At the ML-DFT (r2SCAN) level, the (100) surface of Be3GeIrON4 in Imm2 shows a surface energy σ of 1.94 J m⁻². At the ML-r2SCAN+rVV10 level, the (010) surface of Sr12Ca4BiP3Te10 in Pm shows a surface energy σ of 0.65 J m⁻². At the ML-DFT (r2SCAN) level, CuLaO2(0 0 1) surface in Pnma, No. 62 shows a surface energy σ of 0.77 J m⁻². At the ML-DFT (r2SCAN) level, LiSi2Ir7O20(0 0 1) surface in P-421m, No. 113 shows a surface energy σ of 1.33 J m⁻². At the ML-DFT (r2SCAN) level, RuLaPN(1 0 0) surface in P4/nmm, No. 129 shows a surface energy σ of 1.51 J m⁻². According to ML-DFT (r2SCAN), PtTiIr6(1 1 0) surface in Fm-3m, No. 225 has a surface energy σ of 2.88 J m⁻². According to ML-DFT (r2SCAN), the (011) surface of WC3 in C2221 has a surface energy σ of 2.29 J m⁻². At the ML-DFT (r2SCAN) level, Ge4Be3Si(0 0 1) surface in I4/mmm, No. 139 shows a surface energy σ of 0.78 J m⁻². At the ML-DFT (r2SCAN) level, the (001) surface of Zn3MnS4 in I-42m shows a surface energy σ of 0.77 J m⁻². At the ML-DFT (r2SCAN) level, the (001) surface of Sc2NiAl8 in P4/mmm shows a surface energy σ of 1.47 J m⁻². At the ML-DFT (r2SCAN) level, NiCaGe(0 0 1) surface in Pnma, No. 62 shows a surface energy σ of 1.01 J m⁻². According to ML-r2SCAN+rVV10, the (010) surface of Na2SiSeS2 in Cmc21 has a surface energy σ of 0.34 J m⁻². At the ML-DFT (r2SCAN) level, CdY(1 1 0) surface in Pm-3m, No. 221 shows a surface energy σ of 1.07 J m⁻². According to ML-DFT (r2SCAN), Rh5YSb2(0 1 1) surface in Immm, No. 71 has a surface energy σ of 1.48 J m⁻². According to ML-DFT (r2SCAN), RuInCa2O6(0 0 1) surface in C2/m, No. 12 has a surface energy σ of 1.38 J m⁻². According to ML-r2SCAN+rVV10, BaIn3Te2(0 0 1) surface in I4/mmm, No. 139 has a surface energy σ of 0.34 J m⁻².